A fitted model's guesses for possibly hypothetical materials

## Nb4Ni4Si7 (I4/mmm)
ML-DFT (r2SCAN) results
rigidity modulus: 118 GPa

## monoclinic SrMg4Ge2Mo3O18 (#9)
ML-DFT (r2SCAN) results
rigidity modulus: 46.5 GPa

## cubic AuSc5S8 (#216)
ML-DFT (r2SCAN) results
rigidity modulus: 21.3 GPa

## tetragonal NbMoN (#109)
ML-DFT (r2SCAN) results
rigidity modulus: 139 GPa

## hexagonal BaYZn2Ge2 (#194)
ML-DFT (r2SCAN) results
rigidity modulus: 45.6 GPa

## monoclinic ordered RbIn0.5Ga0.5S2 (#4)
ML-DFT (r2SCAN) results
rigidity modulus: 10.4 GPa

## trigonal Li2Ag4CaBr8 (#164)
ML-r²SCAN+rVV10 results
rigidity modulus: 10.3 GPa

## Ba3In6Co4Pt2 (P4/nmm)
ML-DFT (r2SCAN) results
rigidity modulus: 21.1 GPa

## rhombohedral Ra3Mo2O9 (#166)
ML-r²SCAN+U results
rigidity modulus: 34.2 GPa

## tetragonal lanthanum oxysulfate (#121)
ML-DFT (r2SCAN) results
rigidity modulus: 36.0 GPa

## Hf2TiRuO8 (P-42c)
ML-r²SCAN+U results
rigidity modulus: 91 GPa

## Ca4ZnO5 (C2/m)
ML-r²SCAN+rVV10 results
rigidity modulus: 71 GPa

## MnAlB (P63mc)
ML-DFT (r2SCAN) results
rigidity modulus: 113 GPa

## rhombohedral C4Ag8N2O2S (#146)
ML-r²SCAN+rVV10 results
rigidity modulus: 14.0 GPa

## MnCuBe6 (R-3m)
ML-DFT (r2SCAN) results
rigidity modulus: 109 GPa

## cubic Ba8Zn3Ga6Cu3Rh8 (#215)
ML-DFT (r2SCAN) results
rigidity modulus: 18.7 GPa